Machine-learning estimates, not calculations

{"formula": "monoclinic ZrO2", "sg": "P2_1/c", "case": "(Hf_Zr + Cu_i) complex", "xc": "surrogate HSE06 hybrid DFT", "pairing energy (> 0 is attractive) for Hf_Zr× + Cu_i•• → (Hf_Zr-Cu_i)•• [eV]": 0}
{"formula": "θ-Al2O3", "sg": "C2/m", "case": "(C_O + Fe_i) complex", "xc": "ML-HSE06 hybrid DFT", "remark": "shallow levels aren't counted", "(2−/−) charge transition level below the CBM [eV]": 0.75}